Estimated by a model fitted to DFT

surrogate r2SCAN+rVV10 run on P6_3/mmc MnSb(10-10)/P4/nmm LaOF(100) stack (remark: this method failed a lab check: work of separation) finished: work of separation = 1.02 J/m²
surrogate r2SCAN+rVV10 run on P6_3/mmc Os(0001)/Im-3m Nb(111) stack finished: work of separation = 4.8 J/m²
surrogate r2SCAN+rVV10 run on Im-3m W(100)/P6_322 Ni3N(0001) stack finished: work of separation = 5.29 J/m²
surrogate r2SCAN+rVV10 run on Pm-3m YPt3(100)/I-42d ZnSnAs2(110) stack (remark: this method failed a lab check: work of separation) finished: work of separation = 2.67 J/m²
surrogate r2SCAN+rVV10 run on Pm-3n Nb3Au(100)/P-6m2 MoP(10-10) stack finished: work of separation = 3.62 J/m²
surrogate r2SCAN+rVV10 run on Pmmn Ag3Sn(001) on Fm-3m LaP(100) (remark: this method failed a lab check: work of separation) finished: work of separation = 1.06 J/m²
surrogate r2SCAN+rVV10 run on P6_3/mmc Cr2AlC(0001)/C2/m CoGe(110) stack finished: work of separation = 4.43 J/m²
surrogate r2SCAN+rVV10 run on R-3m NaInSe2(01-12)/R-3m CuCrO2(1-102) stack finished: work of separation = 0.58 J/m²
surrogate r2SCAN+rVV10 run on Fm-3m Pd(110)/Fm-3m Ba2MgWO6(100) stack (remark: this method failed a lab check: work of separation) finished: work of separation = 1.61 J/m²
surrogate r2SCAN+rVV10 run on Fm-3m Ir(111)/R-3m Sr2NI(10-14) stack (remark: this method failed a lab check: work of separation) finished: work of separation = 1.8 J/m²
surrogate r2SCAN+rVV10 run on YAlO3(001) (orthorhombic perovskite type)–Ti(0001) interface (remark: this method failed a lab check: a work of adhesion's change between two substrates) finished: work of separation = 2.55 J/m²
surrogate r2SCAN+rVV10 run on Pnma YScO3(100)/Fm-3m AgCl(110) stack finished: work of separation = 1.21 J/m²
surrogate r2SCAN+rVV10 run on N-terminated Ta2N(0001) (ε-Fe2N type)–Na(110) interface (remark: this method has passed no lab check, and failed one on pairs that react) finished: work of separation = 1.41 J/m²
surrogate r2SCAN+rVV10 run on Pm-3m Ti3AlN(100)/Fm-3m K2Te(111) stack (remark: this method failed a lab check: work of separation) finished: work of separation = 0.47 J/m²
surrogate r2SCAN+rVV10 run on Pm-3m Na3OCl(100)/Pnma AlO2H(100) stack finished: work of separation = 1.06 J/m²
surrogate r2SCAN+rVV10 run on P21/c MoO2(100) on Pnma Pd3B(001) finished: work of separation = 1.54 J/m²